# ML estimates

formula, space group, theory, high-frequency dielectric constant ε∞
triclinic ruthenium(IV) sulfide (RuS2), P-1, ML-hybrid DFT (HSE06), 12.1
orthorhombic Ti8NbTlO16, Pbcm, ML-DFT (r2SCAN), 6.63
NiVF6, P-1, ML-hybrid DFT (HSE06), 2.63
cubic Ag3VPo4, P-43m, ML-r2SCAN and r2SCAN+rVV10, 10.3